An interstitial H atom in BaZrS3 [Pnma] was studied in ML-DD-RSH-CAM (remark: further charges may be stable), where its donor level (1+/0) above Ev equals 2.00 eV.

A N substitutional on O in BaAl2O(BO3)2 [R32] was studied in ML-r²SCAN with HSE06 band edges (remark: further charges may be stable), where its donor level (1+/0) above Ev equals 0.93 eV.

Within ML-HSE06 hybrid DFT, H on O's site in Mg3ZnO4 [Cm] (remark: further charges may be stable) is found to have a donor level (1+/0) above Ev of 3.90 eV.

A Cl substitutional on O in YMo2SbO9 [C2/c] was studied in ML-r²SCAN with HSE06 band edges (remark: further charges may be stable), where its donor level (1+/0) above Ev equals 2.65 eV.